Estimates, from a fitted model

Columns: ML-estimated forbidden gap [eV]; ML-estimated shear modulus μ [GPa]; ML-estimated coefficient of linear thermal expansion [10⁻⁶ K⁻¹]; ML-estimated Debye temperature [kelvin]
cubic Sn₀.₃Ca₀.₇Se (Fm3̄m) is 1.76, 29.6, 16.7, 260
Tl0.9K0.1BiTe2 is 0.17, 18.8, 19.6, 155
Cd₂HfO₂Se₂ is 1.96, 28.0, 9.7, 222
SbPbS₃ is 1.41, 17.2, 17.1, 191
Ba₃Ag₂Sn₁.₉₄Ge₀.₀₆S₈ is 2.31, 21.2, 13.6, 228
Cd2.13Zn0.87AgPS6 is 2.64, 19.2, 8.9, 237
CaAgCoS₃ is 1.20, 25.7, 14.1, 256
H₄Pb₃C₄Br₃.₄Cl₀.₆O₄ is 3.64, 11.0, 23.0, 175